Surrogate-model predictions

* monoclinic HfO2, P on Hf's site next to a vacancy of Hf: ML-estimated HSE06 (remark: shallow levels aren't counted) ε(0/-3) above the valence band maximum 1.74 eV